These notes report only estimates from a machine-learned model of what the named methods would give, not calculations or measurements. Some random noise has been added.

Q: What is the ML-HSE06 association energy (energy released on pairing, with all species neutral) for a defect pair in zinc-blende GaSb with Zn at an interstitial site next to a single S atom replacing Sb? A: 1.1 eV.
Turning to a single Ta atom replacing Ge in the first coordination shell of Nb on the Ge sublattice in GeO2 (P42/mnm), the ML-HSE06 pair binding energy (energy of the isolated neutral defects minus that of the neutral pair) amounts to about 0.0 eV.
With exchange and correlation described by ML-HSE06, the pair binding energy for a defect pair in monoclinic ZrO2 with an empty O lattice site next to vanadium substituting for Zr (remark: all defects neutral) is 0.5 eV.
Applied to the Zn_Mg substitutional defect as a nearest neighbour of Se on the O sublattice in rock-salt MgO, ML-HSE06 gives the association energy (energy released on pairing, with all species neutral) as about 1.2 eV.
The value we adopt for the ML-HSE06 pairwise binding energy of B at a site normally held by Al as a nearest neighbour of Sn substituting for Al in wurtzite AlN (remark: all defects neutral) is about 1.5 eV.
Property: binding energy (drop in energy from two distant neutral defects to one neutral pair); system: a defect pair in zinc-blende GaSb with interstitial Cr next to a single O atom replacing Sb; ML-HSE06 value: 2.6 eV.
With the ML-HSE06 functional, the pair binding energy (neutral charge states, negative if unbound) for the 1NN complex of Zr substituting for Ga with O on the Sb sublattice in GaSb works out to 1.7 eV.
We report the ML-HSE06 binding energy (cost of moving the two defects far apart, all species neutral) for one Ba atom in place of a host B atom next to substitutional Sn on the B site in BAs as about 1.2 eV.
ML-HSE06 | a defect pair in zinc-blende CdTe with N on the Te sublattice next to Nb at an interstitial site | neutral-pair binding energy | 3.6 eV
According to ML-HSE06, the pair dissociation energy (energy needed to split the neutral pair into isolated neutral defects) for interstitial Zn and the Pd_i defect side by side in hafnon, HfSiO4 equals 1.5 eV.
We consider the Au interstitial directly beside S on a host lattice site in C (remark: all defects neutral), for which the ML-HSE06 binding energy is 1.0 eV.
